Predictions of a model fitted to DFT for known or invented materials (not first-principles results).

Within ML-r2SCAN, O2PdSi (Fm-3m) is found to have a Drude plasma frequency of 3.0 eV.